Crystal	Symmetry	Functional	Spin polarization P of the electric current [%]
tetragonal CaNi₄AgIr₄Au₃	No. 115	ML-r2SCAN	31
cubic CuMn₄AlSe₈	No. 216	ML-r2SCAN	100
tetragonal La₄IrAg	No. 123	ML-r2SCAN	3
monoclinic Y₂Sc₄Ni₃Ge₆	No. 8	ML-r2SCAN	12
MgNi3Sn2	P6/mmm	ML-r2SCAN	13
tetragonal CoAlIr	No. 107	ML-r2SCAN	56
tetragonal MnCo₉Si₂	No. 123	ML-r2SCAN	64
orthorhombic MnReSi₈W₄Au₂	No. 69	ML-r2SCAN	-1
orthorhombic Fe₅Ag₆Pt	No. 65	ML-r2SCAN	59
tetragonal BaCoIn₆	No. 123	ML-r2SCAN	31
hexagonal Ru₁₂Zn₂Sb₇	No. 174	ML-r2SCAN	15
rhombohedral Ce₂Nb₂Ag₂BO₉	No. 166	ML-r2SCAN	54